These calculated values have been blurred a little, so none is exact.

Note on As in place of Si at the interface of GaP on Si(001) (0.84×10¹⁴ per cm²): energy of segregation from the silicon interior to the interface with approximate r2SCAN is about -0.17 eV.
Next is Ga in place of Ge or Si at the interface of Ge on Si0.25Ge0.75(001) (1.59×10¹⁴ per cm²) (remark: the alloy is an ordered stand-in), where approximate HSE06 puts the bulk-to-interface segregation energy ΔE_seg (Si0.25Ge0.75 bulk reference) at about -0.09 eV.
Going by approximate r2SCAN, the bulk-to-interface segregation energy ΔE_seg (Si0.5Ge0.5 bulk reference) for interstitial Li at the Si0.5Ge0.5/Ge(001) interface (2D concentration of 1.55×10¹⁴ atoms per cm²) (remark: the alloy is an ordered stand-in) should be 0.09 eV.
The approximate r2SCAN result for the bulk-to-interface segregation energy ΔE_seg (Al0.25Ga0.75As bulk reference) of the Al0.25Ga0.75As/GaAs(001) heterostructure with an interfacial As atom replaced by O (2D concentration of 0.78×10¹⁴ atoms per cm²) is -0.01 eV.
With the approximate r2SCAN functional, the energy of segregation from the silicon interior to the interface for the Si0.5Ge0.5/Si(110) heterojunction with B on an interfacial Ge or Si site (2D concentration of 0.6×10¹⁴ atoms per cm²) (remark: the alloy is an ordered stand-in) works out to -0.13 eV.
In the case of Se incorporated on As or P sites at the In0.5Ga0.5As/InP(001) heterojunction interface (2D concentration of 0.72×10¹⁴ atoms per cm²), the bulk-to-interface segregation energy ΔE_seg (In0.5Ga0.5As bulk reference) from approximate r2SCAN is about -0.01 eV.
In approximate HSE06, the bulk-to-interface segregation energy ΔE_seg (Si0.5Ge0.5 bulk reference) associated with interstitial Cu at the Si0.5Ge0.5/Si(111) interface (2D concentration of 1.95×10¹⁴ atoms per cm²) (remark: another sort of site lies lower; the alloy is an ordered stand-in) is -0.16 eV.
Modelling Cd incorporated on Al or Ga sites at the Al0.25Ga0.75N/GaN(0001) heterojunction interface (2D concentration of 2.85×10¹⁴ atoms per cm²) with approximate r2SCAN, one finds that the bulk-to-interface segregation energy ΔE_seg (Al0.25Ga0.75N bulk reference) is -0.06 eV.
As for phosphorus substituted for germanium or silicon at the interface of Ge grown on Si(111) (2D concentration of 1.95×10¹⁴ atoms per cm²), the energy of segregation from the silicon interior to the interface with approximate r2SCAN comes out at 0.03 eV.
In the case of Sn incorporated on Al or Ga sites at the AlAs/GaAs(001) heterojunction interface (2D concentration of 0.78×10¹⁴ atoms per cm²), the bulk-to-interface segregation energy ΔE_seg (GaAs bulk reference) from approximate r2SCAN is about 0.1 eV.
